{"formula": "SrAu₆Ge₂", "sg": "P4/mmm, tetragonal", "xc": "ML-r2SCAN", "intensity reflection coefficient at 650 nm [%]": 59.4}
{"formula": "CaC₂O₄ (101̄)", "sg": "P1̄, triclinic", "xc": "ML-r2SCAN", "directionally averaged tensile surface stress [N/m]": 0.58}
{"formula": "Mn₃AlIn₂", "sg": "P4/mmm, tetragonal", "xc": "ML-r2SCAN", "interband contribution to ε2 at 2 eV": 18.4}
{"formula": "Y₂Pd₂Al₃", "sg": "P4̄m2, tetragonal", "xc": "ML-r2SCAN", "interband contribution to ε2 at 2 eV": 13.8}